Surrogate-model predictions for materials that may not exist (not first-principles results).

When Sr<sub>4</sub>BiSe<sub>3</sub> (strontium bismuth selenide) (F-43m, #216) is calculated with ML-r²SCAN+rVV10, the density is 4.80 g/cm³.
When Ti<sub>27</sub>N<sub>28</sub> (titanium nitride) (P-3m1, #164) is calculated with ML-PBEsol, the density is 5.39 g/cm³.
When intermetallic SrInAg<sub>2</sub> (P6<sub>3</sub>/mmc, #194) is calculated with ML-MS2, the density is 6.84 g/cm³.
When GePdSb (P2<sub>1</sub>/c, #14) is calculated with ML-r2SCAN, the density is 8.06 g/cm³.
We ran ML-r2SCAN on Ca3Ni3Ag9Ir3Pt (P4/nmm) and found that its density is 10.1 g/cm³.
We ran ML-r2SCAN on Ga<sub>2</sub>Mo<sub>3</sub>N<sub>6</sub> (gallium molybdenum nitride) (P6<sub>3</sub>/mcm, #193) and found that its density is 7.58 g/cm³.
When In<sub>2</sub>SnTe (indium tin telluride) (Pmma, #51) is calculated with ML-r2SCAN, the density is 5.63 g/cm³.
We ran ML-r²SCAN+rVV10 on Ca<sub>2</sub>NiP<sub>4</sub>Te (Pbcm, #57) and found that its density is 3.94 g/cm³.